Q: What does ML-r²SCAN give for the Pd-Co compound Pd<sub>4</sub>Co<sub>5</sub> (space group I4/mmm)?
A: The plasma energy is 6.1 eV.

Task: estimate the ML-r²SCAN result for a neutral V<sub>Se</sub> center in RbPSe<sub>3</sub> (space group P3<sub>2</sub>21) (Se-rich).
Answer: formation energy 0.7 eV

Task: estimate the ML-HSE result for Ti<sub>2</sub>NbO<sub>5</sub>N (space group I4<sub>1</sub>md).
Answer: estimated bandgap energy 2.9 eV

Task: estimate the ML-r2SCAN+rVV10 with HSE06 band edges result for trigonal MgO<sub>2</sub>H<sub>2</sub>(0001) on top of β-Ba<sub>2</sub>TiO<sub>4</sub>(010).
Answer: valence band offset of MgO<sub>2</sub>H<sub>2</sub> with respect to Ba<sub>2</sub>TiO<sub>4</sub> -0.9 eV

Task: estimate the ML-r²SCAN result for Ca<sub>2</sub>In<sub>4</sub>As<sub>3</sub>O<sub>2</sub> (space group P4<sub>2</sub>/mmc).
Answer: K<sub>0</sub> 59 GPa

Task: estimate the ML-r2SCAN+rVV10 with HSE06 band edges result for P63/mmc Re(0001) on P21/c LaTaO4(001) (remark: this method failed a lab check).
Answer: φ<sub>Bn</sub> 1.3 eV

Q: What does ML-r2SCAN+rVV10 give for YLuInGaTe<sub>6</sub> (space group Pc) (temperature: 300)?
A: The isotropic average of the lattice thermal conductivity tensor at room temperature without isotopic disorder (phonon Boltzmann equation, r2SCAN meta-GGA) is 1.0 W/(m·K).

Task: estimate the ML-GGA-PBEsol result for the Ir-V-Sn compound Ir<sub>2</sub>VSn (space group Fm-3m).
Answer: electron-phonon resistivity at 300 K 117 μΩ cm

Q: What does ML-HSE give for Mg<sub>3</sub>Zr<sub>2</sub>Sc<sub>7</sub>Co<sub>3</sub>Si<sub>6</sub> (space group P1)?
A: The estimated bandgap energy is 0.0 eV.

Q: What does ML-r²SCAN give for Li<sub>2</sub>Sc<sub>6</sub>HgTe<sub>9</sub>S<sub>2</sub> (space group P2<sub>1</sub>3) (remark: without LO-TO splitting)?
A: The maximum zone-center phonon frequency (no LO-TO splitting) is 341 1/cm.

Q: What does ML-r²SCAN give for the (011) surface of CsGeBi (space group C222<sub>1</sub>)?
A: The surface energy is 0.2 J/m2.

Task: estimate the ML model of a dielectric-dependent hybrid+SOC result for the β-AlIn<sub>x</sub>Ga<sub>1−x</sub>O<sub>3</sub> (x = 0.5)/β-Al<sub>0.5</sub>In<sub>0.25</sub>Ga<sub>1.25</sub>O<sub>3</sub> heterojunction grown on β-Ga<sub>2</sub>O<sub>3</sub>(010) (remark: this method failed a lab check).
Answer: valence band offset of β-AlIn<sub>0.5</sub>Ga<sub>0.5</sub>O<sub>3</sub> with respect to β-Al<sub>0.5</sub>In<sub>0.25</sub>Ga<sub>1.25</sub>O<sub>3</sub> -0.1 eV

Task: estimate the ML-HSE result for Rb2(O3)2(O2)Cl2 (space group Cmmm).
Answer: estimated bandgap energy 2.6 eV

Task: estimate the ML-r²SCAN result for LuLaSe2(Se2) (space group C2/m).
Answer: electron effective mass 0.4 m_0

Q: What does ML-r2SCAN+D3 give for amorphous As53S47 (remark: a learned potential made the glass)?
A: The estimated gap without tail states is 1.9 eV.

Q: What does ML-r2SCAN+U give for Hf<sub>2</sub>VNi<sub>3</sub>O<sub>8</sub> (hafnium vanadium nickel oxide) (space group P2<sub>1</sub>) (remark: without LO-TO splitting)?
A: The maximum zone-center phonon frequency (no LO-TO splitting) is 692 1/cm.

Q: What does ML-r2SCAN+rVV10 give for a-Nb-La-O (cation ratio Nb:La = 86:14) (remark: a learned potential made the glass)?
A: The material density is 4.6 g/cm3.

Task: estimate the ML-r²SCAN result for the (11-20) surface of Sr<sub>4</sub>HfNi<sub>2</sub>GeRh (space group P-3).
Answer: work function Φ 2.3 eV

Task: estimate the ML-r²SCAN result for Mn24HC4N7 (space group P-31m).
Answer: plasma energy 1.7 eV

Q: What does ML-r²SCAN give for LuSi on CdTe(001)?
A: The energy per unit interface area is 0.0 J/m2.

Task: estimate the ML-r2SCAN+rVV10 result for a two-layer TaI<sub>2</sub> slab (remark: this method failed a lab check).
Answer: W<sub>sep</sub> 0.26 J/m2

Q: What does ML-r2SCAN+rVV10 give for LaNb<sub>2</sub>Ge<sub>2</sub>SbTe<sub>2</sub> (space group Cmce)?
A: The G-modulus is 52 GPa.

Q: What does ML-r2SCAN+rVV10 give for bcc Li(110) on an orthorhombic Si<sub>2</sub>CN<sub>4</sub>(100) substrate (remark: this method failed a lab check)?
A: The ideal work of separation is 1.7 J/m2.

Task: estimate the ML-r²SCAN result for a crystalline Ti<sub>3</sub>YN<sub>4</sub>/amorphous SiO<sub>2</sub> stack (remark: a learned potential made the glass; this method failed a lab check).
Answer: EWF 3.2 eV